ML estimates:

ML-r²SCAN run on EuTa2N3 [No. 193] finished: bulk elastic modulus = 248 GPa